Estimated by a model fitted to DFT

- SnO2(101) with a Ti2AlN(10-10) overlayer: ML-predicted r2SCAN+rVV10 (remark: this method failed a lab check: work of separation) work of interfacial separation 2.8 J/m^2
- CoB(001) with a NiMnSb(110) overlayer: ML-predicted r2SCAN+rVV10 work of interfacial separation 3.1 J/m^2
- Pm-3m ScPt(110) on Pm-3n V3Si(110): ML-predicted r2SCAN+rVV10 work of interfacial separation 3.7 J/m^2
- Pm-3m K3OI(110) on Pm-3m K3AuO(110): ML-predicted r2SCAN+rVV10 work of interfacial separation 0.8 J/m^2